Values estimated by a neural network for known or invented materials:

[ML-DFT-r2SCAN] orthorhombic Pb2ThTiO6 [No. 38]: elastic constant (C12) = 94 GPa